## interface of In0.4375Ga0.5625As0.5625P0.4375 with GaAs, strained to Zn0.25Cd0.75S (001)
ML-HSE06+SOC results
remark: this method failed a lab check
band offset VBM(In0.4375Ga0.5625As0.5625P0.4375) − VBM(GaAs): -0.22 eV

## interface of In0.1875Al0.6875Ga0.125P with AlAs, strained to ZnS0.75Se0.25 (110)
ML-HSE06+SOC results
remark: this method failed a lab check
band offset VBM(In0.1875Al0.6875Ga0.125P) − VBM(AlAs): -0.46 eV

## interface of AlAs1−xSbx (x = 0.875) with In0.8125Ga0.1875As0.5P0.5, strained to GaSb (001)
ML-HSE06+SOC results
remark: this method failed a lab check
band offset VBM(AlAs0.125Sb0.875) − VBM(In0.8125Ga0.1875As0.5P0.5): 0.16 eV

## interface of InxGa1−xP (x = 0.5) with AlAs1−xPx (x = 0.6875), strained to GaAs (001)
ML-HSE06+SOC results
remark: this method failed a lab check
band offset VBM(In0.5Ga0.5P) − VBM(AlAs0.3125P0.6875): 0.30 eV

## interface of In0.125Ga0.875As0.125Sb0.875 with AlxGa1−xSb (x = 0.3125), strained to AlAs0.75Sb0.25 (001)
ML-HSE06+SOC results
remark: this method failed a lab check
band offset VBM(In0.125Ga0.875As0.125Sb0.875) − VBM(Al0.3125Ga0.6875Sb): 0.09 eV

## interface of GaAs1−xPx (x = 0.125) with In0.4375Ga0.5625As0.4375P0.5625, strained to GaAs (110)
ML-HSE06+SOC results
remark: this method failed a lab check
band offset VBM(GaAs0.875P0.125) − VBM(In0.4375Ga0.5625As0.4375P0.5625): 0.10 eV

## In0.625Ga0.375As0.3125Sb0.6875/Al0.375Ga0.625Sb on In0.1875Ga0.8125Sb(001)
ML-HSE06+SOC results
remark: this method failed a lab check
band offset VBM(In0.625Ga0.375As0.3125Sb0.6875) − VBM(Al0.375Ga0.625Sb): 0.05 eV

## interface of GaAs1−xSbx (x = 0.4375) with InxGa1−xP (x = 0.3125), strained to InP (001)
ML-HSE06+SOC results
remark: this method failed a lab check
band offset VBM(GaAs0.5625Sb0.4375) − VBM(In0.3125Ga0.6875P): 0.50 eV

## In0.25Ga0.75As0.25Sb0.75/MgSe0.75Te0.25 on GaSb(001)
ML-HSE06+SOC results
remark: this method failed a lab check
band offset VBM(In0.25Ga0.75As0.25Sb0.75) − VBM(MgSe0.75Te0.25): 1.79 eV

## interface of ZnSe with AlxGa1−xAs (x = 0.0625), strained to Al0.25Ga0.75As (001)
ML-HSE06+SOC results
remark: this method failed a lab check
band offset VBM(ZnSe) − VBM(Al0.0625Ga0.9375As): -0.88 eV

## interface of In0.875Al0.125As0.1875P0.8125 with InP, strained to GaAs0.6875Sb0.3125 (110)
ML-HSE06+SOC results
remark: this method failed a lab check
band offset VBM(In0.875Al0.125As0.1875P0.8125) − VBM(InP): 0.03 eV

## InAs/AlAs0.25Sb0.75 on In0.55Ga0.45As(110)
ML-HSE06+SOC results
remark: this method failed a lab check
band offset VBM(InAs) − VBM(AlAs0.25Sb0.75): -0.09 eV